Surrogate-model predictions

α-beryllium monoxide, Se–Mg defect pair (Se<sub>O</sub>–Mg<sub>Be</sub>); surrogate HSE06; binding energy (positive if they attract) (Mg_Be(0) + Se_O(+1) → Mg_Be–Se_O(+1)): 0.41 eV